Q: What does ML-r2SCAN+rVV10 give for monolayer phosphorene on Sn(100)?
A: The unrelaxed interfacial cleavage energy is 0.46 J m⁻².

Q: What does ML-DFT-r2SCAN give for crystalline Hf3OsC4 on amorphous ZrO2 with 7 O/nm² between them (remark: a learned potential made the glass)?
A: The work of separation with slabs frozen at the interface geometry is 3.16 J m⁻².

Q: What does ML-r2SCAN+rVV10 give for Sn₃Pa₂Se₈ [C2/m]?
A: The CBM effective mass is 7.6 m_0.

Task: estimate the ML-r2SCAN with HSE06 band edges result for a Ca self-interstitial in Ca₈N₄S [F-43m] (remark: further charges may be stable).
Answer: E(0/+) - E_VBM 1.27 eV